Ta2O5(CO2) (space group Pbcn) | ML-DFT (r2SCAN) | estimated dE_g^dir/d ln V: -3.91 eV
Mg2ZrSe4 (magnesium zirconium selenide) (space group P-3) | ML-r²SCAN+rVV10 | estimated dE_g^dir/d ln V: 1.48 eV
CuYCoO4 (copper yttrium cobalt oxide) (space group I4mm) | ML-r²SCAN+U | estimated dE_g^dir/d ln V: 0.10 eV
LiKGeF6 (space group P312) | ML-r²SCAN+rVV10 | estimated dE_g^dir/d ln V: -2.91 eV
Zn2TaBiO6 (zinc tantalum bismuth oxide) (space group P2_1/c) | ML-r²SCAN+U | estimated dE_g^dir/d ln V: 0.30 eV
Ag2BaGeSeO3 (space group P1) | ML-r²SCAN+rVV10 | estimated dE_g^dir/d ln V: 0.18 eV
AgScBaTe2Se (space group Cmcm) | ML-r²SCAN+rVV10 | estimated dE_g^dir/d ln V: 1.42 eV
Sc2Zr8O19 (scandium zirconium oxide) (space group P-4m2) | ML-DFT (r2SCAN) | estimated dE_g^dir/d ln V: 1.25 eV
Zr2Pd2AlSb (zirconium palladium aluminum antimonide) (space group I-42d) | ML-DFT (r2SCAN) | estimated dE_g^dir/d ln V: -1.11 eV
Zn6Cu3N5 (zinc copper nitride) (space group P4_2mc) | ML-DFT (r2SCAN) | estimated dE_g^dir/d ln V: -0.97 eV
Be2SnSe4 (space group P-42m) | ML-r²SCAN+rVV10 | estimated dE_g^dir/d ln V: 0.39 eV
LiClO2 (space group P4_2/ncm) | ML-r²SCAN+rVV10 | estimated dE_g^dir/d ln V: 0.83 eV